ML estimates (not simulated directly):

Calculations on Zn substituting for Cu in YCuTe2 (P3m1, no. 156) with ML-DD-RSH-CAM (remark: further charges may be stable) yield a donor level (1+/0) above Ev of 1.22 eV.

Calculations on Fe substituting for Ga in InGaN2 (Pmc21, no. 26) with ML-r2SCAN with HSE06 band edges (remark: further charges may be stable) yield a donor level (1+/0) above Ev of 0.51 eV.

Calculations on Eu substituting for Zn in Mg4ZnO5 (C2/m, no. 12) with ML-DFT-HSE06 (remark: further charges may be stable) yield a donor level (1+/0) above Ev of 3.33 eV.

Calculations on F substituting for O in Ca2Al2O5 (C2A) (P-3m1, no. 164) with ML-DFT-HSE06 (remark: further charges may be stable) yield a donor level (1+/0) above Ev of 4.72 eV.

With ML-DFT-HSE06, we obtain for In substituting for Cd in CdZnTe2 (P-4m2, no. 115) (remark: further charges may be stable) a donor level (1+/0) above Ev of 1.78 eV.

Calculations on Ni on Nb's site in Pb2NbO2(SeO3)2Cl (P21) with ML-DFT-HSE06 (remark: further charges may be stable) yield a donor level (1+/0) above Ev of 0.38 eV.

Calculations on Te substituting for Sb in SrMgSbF (P4/nmm, no. 129) with ML-DD-RSH-CAM (remark: further charges may be stable) yield a donor level (1+/0) above Ev of 1.98 eV.

Calculations on a vacancy on the Zr sublattice in ZrCoSb (F-43m, no. 216) with ML-DFT-HSE06 (remark: further charges may be stable) yield a donor level (1+/0) above Ev of 0.49 eV.

With ML-DFT-HSE06, we obtain for F on Se's site in AgBiSe2 (R-3m) (remark: further charges may be stable) a donor level (1+/0) above Ev of 0.71 eV.

Calculations on Zr on In's site in In2Se3 (C2/m) with ML-DFT-HSE06 (remark: further charges may be stable) yield a donor level (1+/0) above Ev of 0.97 eV.

Calculations on Dy substituting for Te in Li4Cu2Te2Se (P-3m1, no. 164) with ML-DFT-HSE06 (remark: further charges may be stable; 4f levels left out) yield a donor level (1+/0) above Ev of 0.91 eV.

With ML-r2SCAN with HSE06 band edges, we obtain for Pr substituting for Sr in Sr2GaNbO6 (I4/m, no. 87) (remark: further charges may be stable; 4f levels left out) a donor level (1+/0) above Ev of 4.26 eV.

Calculations on a native Be interstitial in MgBeTe2 (P-4m2, no. 115) with ML-r2SCAN+rVV10 with HSE06 band edges (remark: further charges may be stable) yield a donor level (1+/0) above Ev of 2.02 eV.

Calculations on Mg substituting for Cu in CuZnGaSe3 (Cm, no. 8) with ML-r2SCAN with HSE06 band edges (remark: further charges may be stable) yield a donor level (1+/0) above Ev of 1.17 eV.

With ML-DFT-HSE06, we obtain for Cl substituting for O in Y2MoO6 (P212121, no. 19) (remark: further charges may be stable) a donor level (1+/0) above Ev of 3.30 eV.

With ML-r2SCAN with HSE06 band edges, we obtain for Zn substituting for Al in AlTaO4 (aluminum orthotantalate) (I41md, no. 109) (remark: further charges may be stable) a donor level (1+/0) above Ev of 0.22 eV.

Calculations on In substituting for Cd in Ag2CdSnSeS3 (Cm, no. 8) with ML-DD-RSH-CAM (remark: further charges may be stable) yield a donor level (1+/0) above Ev of 1.43 eV.

With ML-DFT-HSE06, we obtain for Mn substituting for Nb in Y3NbSe7 (C2221, no. 20) (remark: further charges may be stable) a donor level (1+/0) above Ev of 0.01 eV.

Calculations on a native Ba interstitial in Ba3SrO4 (Cmmm, no. 65) with ML-r2SCAN with HSE06 band edges (remark: further charges may be stable) yield a donor level (1+/0) above Ev of 3.39 eV.

With ML-r2SCAN with HSE06 band edges, we obtain for Te on N's site in SbGa3N4 (P-43m) (remark: further charges may be stable) a donor level (1+/0) above Ev of 1.58 eV.

Calculations on I on Te's site in RuMo2Te4 (P-1) with ML-r2SCAN with HSE06 band edges (remark: further charges may be stable) yield a donor level (1+/0) above Ev of 0.58 eV.

Calculations on Li at an interstitial site in Bi2(SeO3)3 (bismuth(III) selenite) (P21/c, no. 14) with ML-DFT-HSE06 (remark: further charges may be stable) yield a donor level (1+/0) above Ev of 3.41 eV.

Calculations on Cu vacancy in Cu2ZrSeS2 (C2/m) with ML-DFT-HSE06 (remark: further charges may be stable) yield a donor level (1+/0) above Ev of 0.01 eV.

Calculations on a native Si interstitial in SrSiO3 (strontium metasilicate) (Pnma, no. 62) with ML-r2SCAN with HSE06 band edges (remark: further charges may be stable) yield a donor level (1+/0) above Ev of 4.66 eV.